compound  symmetry  theory  remark  result
CdTiF5  C2/c  ML-r2SCAN+U  -  mass-specific isochoric heat capacity at 298 K 0.589 J/g·K
amorphous Zn38Sn34Te28 oxide  -  ML-r2SCAN+rVV10  a learned potential made the glass  average bond length 2.006 angstrom
Li4O(OH)2  I4/mmm  ML-r2SCAN + spin-orbit coupling  -  valence-band spin splitting Δv 0.00 meV
silver diphosphide (AgP2)  P4_32_12  ML-r2SCAN  -  maximum longitudinal piezoelectric voltage coefficient 3 mV m/N
YRh4Ru  Cmmm  ML-r2SCAN  -  electron spin polarisation at εF -1 %
LaMnSbO6  P-1  ML-r2SCAN  -  centroid of the phonon DOS 378 1/cm
Mg3Zn2Ga2  C2/m  ML-r2SCAN  -  product of resistivity and mean free path 11.7 ×10⁻¹⁶ Ω m²
Hf6Ti2AlGe7  P213  ML-r2SCAN  -  cohesive energy including spin-orbit coupling 5.43 eV per atom
In3GaGe21Pd7  F-43m  ML-r2SCAN  -  free-carrier plasma energy without interband screening 3.25 eV
Na4SrCdHg2Br6Cl6  Imm2  ML-r2SCAN+rVV10  -  predicted direct band gap with SOC 2.43 eV
LaTaGe3  P6_3/mmc  ML-r2SCAN  -  cohesive energy of the solid 5.34 eV per atom
CaLaZrMg2  I-4m2  ML-r2SCAN  -  product of resistivity and electron mean free path along the least favourable axis 38.1 ×10⁻¹⁶ Ω m²
Al2(In3S7)(SH)  C2/m  ML-r2SCAN + spin-orbit coupling  -  r2SCAN+SOC band gap 1.95 eV
Co3Sb(PO4)4  Pm  ML-r2SCAN+U  -  ΔE to next VB (same spin) 0.161 eV
B26H22CuN4O10  P-1  ML-r2SCAN+rVV10 shifted to the HSE06 gap  -  photon energy hν at the 1 per micron onset of direct absorption 4.34 eV
Sr12Si3Sn4Au9  Cmmm  ML-r2SCAN  -  V/N 28.6 Å^3/atom